Properties predicted by machine learning for possibly hypothetical materials (not simulated directly).

Formula  Symmetry  Method  Surface energy [J/m²]
(110) Co2FeSi surface  Fm-3m  ML-r²SCAN+rVV10  2.5
(01-18) Sn2SI2 surface  R-3m  ML-r²SCAN+rVV10  0.2
(001) CsTi2Re2O surface  P4/mmm  ML-r2SCAN  0.2
(001) Nb2S5 surface  C2/m  ML-r²SCAN+rVV10  0.2
(111) SrBiGa6 surface  P4/mmm  ML-r2SCAN  0.6
(100) Ge5H5N3S3 surface  C2/c  ML-r²SCAN+rVV10  0.2
(01-2) V15Zn5Pd12 surface  P-1  ML-r2SCAN  1.8
(131) La5Ga3Ti3O18 surface  C2/m  ML-r2SCAN  1.2